Surrogate-model predictions for possibly hypothetical materials

LiSn4 (space group Ccce), Li and Sn on each other's sites, charge: 0 / ML-r2SCAN meta-GGA / formation energy of a pair of neighbouring anti-site defects: 0.4 eV
barium tungstate (space group I41/a), Tm-on-W substitution (TmW) / ML-r²SCAN with HSE06 band edges (remark: further charges may be stable; 4f levels left out) / (0/−) acceptor level above the valence band: 2.4 eV